Values estimated by a neural network for materials that may not exist (not calculations):

Crystal & Space group & Functional & Intraband plasma frequency [eV] \\
\hline
Cu₆Zn₂NbTi₂Si₂ & R3m & ML-r2SCAN meta-GGA & 2.80 \\